Estimates, from a fitted model

# ML-estimated energy gap [eV]; ML-estimated highest zone-center phonon frequency [cm⁻¹]; ML-estimated linear expansion coefficient [10⁻⁶/K]; ML-estimated formation energy [eV atom⁻¹]; ML-estimated thermal conductivity [W/(m K)]
GaNa$_3$P$_5$Tb$_3$, 1.5 333 14.9 -1.1 1.87
AgAl$_{0.1}$Ga$_{0.9}$O$_2$ [Pna2$_1$], 2.3 774 5.2 -1.5 1.47
BiNd$_3$O$_3$, 0.70 446 12.9 -2.9 1.58
Ba$_3$HfMnO$_7$, 2.2 676 10.3 -3.1 1.50
AgNOSi, 3.3 1101 6.3 -1.3 3.56
H$_3$LuS$_3$, 3.3 2346 14.7 -0.9 1.93
BaMgBeN2, 2.6 897 10.7 -1.0 2.94
SrHo2S4, 3.0 317 11.7 -2.4 1.97
EuGeNa$_2$S$_4$, 2.6 385 19.1 -1.4 1.48
Zr$_{0.7}$Ti$_{0.3}$S$_3$, 1.5 554 12.0 -1.5 3.32
Ca$_{0.08}$Ga$_{1.92}$O$_3$, 5.0 775 7.3 -2.3 6.9
CrDyO$_6$Te, 2.8 744 5.8 -2.4 4.47
Cd0.7Zn0.3O, 2.6 483 10.0 -1.4 6.2
Zn$_{0.98}$In$_{0.02}$S, 3.6 320 6.8 -1.0 12.5
CuNaO$_4$V, 2.0 882 14.0 -2.0 2.54
Cd0.04Hg0.96Cl2, 4.3 322 34.9 -0.79 0.56